Thanks — so Ca₃BiRhO₆ has an ML-estimated band gap of 1.8 electron volts, right?
Thanks — so LiGa0.7In0.3Te2 has an ML-estimated band gap of 1.7 electron volts, right?
Thanks — so Ba₀.₉₅Yb₀.₀₅TiO₃ (P4mm, no. 99) has an ML-estimated band gap of 3.5 electron volts, right?
Thanks — so Rb₂Sn(AsSe₃)₂ has an ML-estimated band gap of 1.1 electron volts, right?